crystal, theory, result
I4/mmm Ba2ZnN2(110) on Pm-3m BaSnO3(110), ML-r2SCAN+rVV10 with HSE06 band edges, Ev(Ba2ZnN2) - Ev(BaSnO3) 2.57 eV
orthorhombic BaMgF4(010)/cubic InP(111)B heterojunction, ML-r2SCAN+rVV10 with HSE06 band edges, Ev(BaMgF4) - Ev(InP) -5.37 eV
"orthorhombic InGaN2(100) [wurtzite (11-20)]/kesterite Cu2ZnGeTe4(100) heterojunction, lattice match 2", ML-r2SCAN+rVV10 with HSE06 band edges, Ev(InGaN2) - Ev(Cu2ZnGeTe4) -1.25 eV
C2/c Ta2O5(100) on Pn-3m SiC2N4(110), ML-r2SCAN+rVV10 with HSE06 band edges, Ev(Ta2O5) - Ev(SiC2N4) -1.21 eV
"cubic GaAs(110)/tetragonal Cu2ZnGeS4(110) heterojunction, lattice match 2", ML-r2SCAN+rVV10 with HSE06 band edges, Ev(GaAs) - Ev(Cu2ZnGeS4) 0.67 eV
trigonal Mg3Nb6O11(01-12)/hexagonal MoSe2(0001) heterojunction, ML-r2SCAN+rVV10 with HSE06 band edges, Ev(Mg3Nb6O11) - Ev(MoSe2) 0.54 eV
orthorhombic RuSb2(010)/rock-salt MgO(100) heterojunction, ML-r2SCAN+rVV10 with HSE06 band edges, Ev(RuSb2) - Ev(MgO) 1.18 eV
rhombohedral Sb2Te3(0001)/cubic BaO(100) heterojunction, ML-r2SCAN+rVV10 with HSE06 band edges, Ev(Sb2Te3) - Ev(BaO) 0.40 eV